Crystal	Functional	Remark	Schottky barrier to the conduction band [eV]
Fe<sub>3</sub>Si on Si (111), with segregated Hf	ML-r2SCAN with HSE06 band edges	this method failed a lab check	0.3
HfH<sub>2</sub> on InGaP<sub>2</sub> (001)	ML-r2SCAN with HSE06 band edges	this method failed a lab check	0.7